At the ML-r2SCAN with HSE06's shift level, a-SiMgLaOx (Si:Mg:La = 47:37:16) (remark: a learned potential made the glass; this method failed a lab check) shows a predicted optical band gap (Tauc) of 6.51 eV. At the ML-r2SCAN level, the Cl impurity in HCP Co at T = 900 K shows a free energy of grain boundary segregation of -1.08 eV. According to ML-r2SCAN, dilute-limit Al incorporation in bcc tantalum metal has a dissolution energy from the elemental solute of -0.41 eV. According to ML-r2SCAN with HSE06 band edges, a Li atom occupying a Mg lattice site (Li(Mg)) in magnesium metagermanate [Pbca] (in the growth limit that most favours this defect) (remark: further charges may be stable) has a formation energy for E_F in the middle of the band gap of 0.87 eV. At the ML-r2SCAN+rVV10 with HSE06 band edges level, a Li2ZrF6(10-10)/SnF3(100) junction, lattice match 2 shows a VBO (Li2ZrF6 relative to SnF3) of -3.34 eV. At the ML-r2SCAN level, Cu3AlO6 [Ia-3] shows a predicted electronic band gap of 0.43 eV. At the ML-r2SCAN level, amorphous SiO2/HfO2 with an oxide layer of 50% Ac and 50% Pm (remark: a learned potential made the glass; this method failed a lab check; the HfO2 is largely crystalline) shows a threshold voltage shift ΔV_th of -0.585 V. At the ML-r2SCAN level, Ga9As8N [P1] shows an incompressibility of 78 GPa. According to ML-r2SCAN, Y5In2Bi [I4/mcm] has a plasma frequency ω_p of 1.84 eV. At the ML-r2SCAN level, Nd2PdCu3 [Cm] shows a plasma frequency ω_p of 3.74 eV. At the ML-r2SCAN+rVV10 level, PrMg(100)/Ta2Se3(10-1) (remark: this method failed a lab check) shows an interfacial work of separation of 1.80 J/m2. At the ML-r2SCAN level, a (103)-oriented AlGa2 surface [I41/amd] shows a surface energy γ of 0.64 J/m2. According to ML-r2SCAN+rVV10, two-layer HfZrSe4 (remark: this method failed a lab check) has a work of adhesion of 0.285 J/m2. At the ML-r2SCAN+rVV10 level, the (112) surface of Ta2S [P4/ncc] shows a surface energy γ of 1.53 J/m2. At the ML model of a dielectric-dependent hybrid + SOC level, the KNb0.25Ta0.75O3/SrTi0.5Hf0.5O3 heterojunction, (001) orientation, at the in-plane lattice constant of K0.5Ag0.5Ta0.75Sb0.25O3 (remark: this method failed a lab check) shows a CBO (SrHf0.5Ti0.5O3 relative to KTa0.75Nb0.25O3) of 1.18 eV. According to an ML model of the study of a defect (r2SCAN+rVV10, against HSE06's band edges), a Ge atom occupying a P lattice site (Ge(P)) in CuPS3 [P42/mnm] (remark: further charges may be stable) has a defect formation energy (DFE) with E_F at the center of the band gap, under defect-favoring growth conditions of 0.31 eV. According to ML-HSE06, LiCa3RuO6 [R-3c] has an ion-clamped dielectric constant of 4.39. At the ML-r2SCAN+rVV10 with HSE06 band edges level, Fm-3m NaI(100) on I-42d CuBSe2(101) shows a VBO (NaI relative to CuBSe2) of -1.85 eV. According to ML-r2SCAN, Ca3Re2S7 [Cmc21] (absolute temperature 300 K) has a κ_L (isotopically pure) of 2.13 W/(m·K). According to ML-r2SCAN+rVV10, a (20-1)-oriented Ho2GeO5 surface [C2/c] has a surface energy γ of 1.27 J/m2. At the ML-r2SCAN level, NiRh on top of a-HfSiO4 (remark: a learned potential made the glass) shows a rigid work of separation of 1.04 J/m2. According to ML-r2SCAN, dilute-limit Cr incorporation in beta-wolfram has a dissolution energy from the elemental solute of 0.40 eV. According to ML-r2SCAN+U, MgMn2(BO3)2 [C2/c] has a shear modulus G of 55 GPa. At the ML-HSE06 level, Li on Zn's site in K2ZnZrSe3S [Pm] (remark: further charges may be stable) shows a transition level ε(0/-) measured from the VBM of 0.08 eV.